Output of a DFT surrogate for real and hypothetical materials (not first-principles results):

Calculations on AgBi2Te3Cl in P21/m with ML-r²SCAN+rVV10 yield an estimated electronic band gap of 0.53 eV.